## I4/mmm Y2BiO2(103) on Pmc21 AlGaN2(100) [wurtzite (11-20)]
ML-r2SCAN+rVV10 with HSE06 band edges results
remark: this method failed a lab check
electron barrier: 1.7 eV

## Ccce AuSn₄(110)/I4₁/a BaMoO₄(001) interface
ML-r2SCAN+rVV10 with HSE06 band edges results
remark: this method failed a lab check
electron barrier: 1.2 eV